Compound; Functional; Dipole-induced potential shift at the interface [eV]
cubic ZnS(100) deposited on trirutile MgSb2O6(100); ML-r²SCAN+rVV10; -0.35